Estimates for ideal, clean interfaces

compound, method, remark, W_sep [J m⁻²]
hexagonal Cd (0001)/orthorhombic Ag₂SeO₄ (001) junction, surrogate r2SCAN+rVV10, this method failed a lab check: work of separation, 0.86
P4/mcc NbTe4(111) on P-6m2 TaN(10-10), surrogate r2SCAN+rVV10, -, 0.5
P63/mmc C(0001) on P63/mmc NbSe2(0001), surrogate r2SCAN+rVV10, -, 0.33
Pm-3m ScRh3(111) on Cmcm ScGe(010), surrogate r2SCAN+rVV10, -, 3.09
rhombohedral PdCoO₂ (011̄2)/MAX-phase V₂GaC (0001) junction, surrogate r2SCAN+rVV10, -, 4.4
interface between Cu (001) and Y₂SiO₅ (001) (X2 oxyorthosilicate structure), surrogate r2SCAN+rVV10, this method failed a lab check: a work of adhesion's change between two substrates, 1.03
α-Ti₃AlC₂ (0001)/bcc Mo (100) junction, surrogate r2SCAN+rVV10, -, 4.24
tetragonal Hf₂Ge (101)/cubic NbC (100) junction, surrogate r2SCAN+rVV10, -, 2.78
Cmc21 Bi2GeO5(110) on Pm-3m K3OI(100), surrogate r2SCAN+rVV10, -, 1.58
hexagonal Cd (0001)/chalcopyrite CuInTe₂ (110) junction, surrogate r2SCAN+rVV10, this method failed a lab check: work of separation, 0.56
tetragonal Ba₂Nb₅O₉ (001)/tetragonal ZrO₂ (001) junction, surrogate r2SCAN+rVV10, this method failed a lab check: work of separation, 1.37
cubic BaZrO₃ (100)/defect chalcopyrite ZnIn₂Se₄ (100) junction, surrogate r2SCAN+rVV10, -, 0.31